{"formula": "Y2ZrO5", "sg": "Cmcm", "xc": "ML-r2SCAN meta-GGA", "static dielectric constant": 12.3}